Calculated results with some random noise added

formula; symmetry; system; method; remark; result
monoclinic ZrO2; P21/c; Ta on Zr's site next to Y on Zr's site; approximate HSE; the host may rearrange around Y_Zr(+1); binding energy (positive if they attract) (Fermi level at the host's own trapped hole's level) 0.04 eV
ZnTe; F-43m; P on Te's site next to a vacancy of Zn; approximate HSE; P_Te–v_Zn can rearrange into a lower defect; binding energy (positive if they attract) (Fermi level at the conduction band's bottom) -1.53 eV
monoclinic HfO2; -; Sc_Hf-Ti_Hf; approximate HSE; -; binding energy (positive if they attract) (Sc_Hf(0) + Ti_Hf(0) → Sc_Hf–Ti_Hf(0)) -0.02 eV
wurtzite GaN; P63mc; F on N's site next to S on N's site; approximate HSE; -; transition level above valence band (+3/+1) 1.86 eV
zinc-blende ZnSe; F-43m; Al_Zn-N_Se; approximate HSE; -; binding energy (positive if they attract) (Fermi level at the conduction band's bottom) 0.76 eV
zinc-blende GaAs; -; As_Ga-Vac_Ga; approximate HSE; "As_Ga–v_Ga can rearrange into a lower defect; v_Ga can rearrange into a lower defect"; binding energy (positive if they attract) (As_Ga(+2) + v_Ga(-2) → As_Ga–v_Ga(0)) 1.45 eV
cubic Y2O3; -; Si_Y-Si_Y; approximate HSE; the host may rearrange around Si_Y–Si_Y(+4); binding energy (positive if they attract) (Si_Y(+2) + Si_Y(+2) → Si_Y–Si_Y(+4)) 0.05 eV
ZrSiO4; I4_1/amd; migration of the H interstitial, zircon-type, -1 charge state; approximate r²SCAN; -; migration barrier (in all three dimensions) 0.46 eV
2H-WSe2; -; Re_W-Vac_Se; approximate HSE; the donor level of Re_W is probably too deep; binding energy (positive if they attract) (Re_W(0) + v_Se(0) → Re_W–v_Se(0)) 0.47 eV
HfSiO4; I4_1/amd; vacancy-assisted diffusion of substitutional F on O sites, zircon-type, +1 charge state; approximate r²SCAN; -; migration barrier (in all three dimensions) 4.57 eV
zinc-blende InP; -; Be_In-Mg_In; approximate HSE; -; binding energy (positive if they attract) (Fermi level at the conduction band's bottom) -0.61 eV
4H-SiC; -; C_Si-O_C; approximate HSE; -; binding energy (positive if they attract) (C_Si(0) + O_C(0) → C_Si–O_C(0)) 2.21 eV
anatase (TiO2); -; Mg_Ti-Nb_Ti; approximate HSE; -; binding energy (positive if they attract) (Fermi level at mid-gap) 0.11 eV
wurtzite AlN; -; B_Al-Ge_Al; approximate HSE; -; transition level below conduction band (+1/-1) 0.99 eV
HfZrO4; Pc; Ga on Hf's site next to Ti on Hf's site, an ordered alloy; approximate HSE; "some electrons of Ga_Hf–Ti_Hf(-4) may be the host's own; the host may rearrange around Ga_Hf–Ti_Hf(-4)"; transition level above valence band (-3/-4) 5.92 eV
gallium phosphide GaP; F-43m; migration of the Zr interstitial, zinc-blende, +1 charge state, unpaired electrons: 3; approximate HSE; "If the spin changes on the way, to 1 unpaired electrons, the barrier in r2SCAN could be as low as 1.49 eV; If the spin changes on the way, to 1 unpaired electrons, the barrier in HSE06 could be as low as 1.59 eV"; migration barrier (in all three dimensions) 2.19 eV
lanthanum aluminum oxide LaAlO3; R-3c; migration of the C interstitial, rhombohedral, +4 charge state; approximate r²SCAN; -; migration barrier (within the (0 0 1) plane) 1.86 eV
2H-WS2; -; O_S-Vac_S; approximate HSE; -; binding energy (positive if they attract) (O_S(0) + v_S(-1) → O_S–v_S(-1)) -0.06 eV
sinoite (Si2N2O); -; Vac_Si-H_i; approximate HSE; the host may rearrange around v_Si–H_i(-1); transition level below conduction band (-1/-2) 3.7 eV
Cu2O; Pn-3m; Na on Cu's site next to a vacancy of Cu; approximate HSE; the host may rearrange around v_Cu(0); binding energy (positive if they attract) (between neutral defects) 0.58 eV
La2O3; P-3m1; Mg migration by the interstitial mechanism, hexagonal, charge +2; approximate r²SCAN; The lowest form's or the saddle's largest moves, in the smaller cell and then in HSE06, add up to over 0.8 Å, so HSE06's value is less sure; migration barrier (within the (0 0 1) plane) 1.28 eV
rutile GeO2; P42/mnm; Ga on Ge's site next to Si on Ge's site; approximate HSE; -; binding energy (positive if they attract) (Fermi level at the valence band's top) 0.3 eV
β-Ga2O3; -; Al_Ga-Zn_Ga; approximate HSE; -; binding energy (positive if they attract) (Fermi level at mid-gap) -0.05 eV
Si; Fd-3m; vacancy-assisted diffusion of substitutional Se on Si sites, diamond-cubic, +1 charge state, unpaired electrons: 1; approximate r²SCAN; The lowest form's or the saddle's largest moves, in the smaller cell and then in HSE06, add up to over 0.8 Å, so HSE06's value is less sure; migration barrier (in all three dimensions) 1.71 eV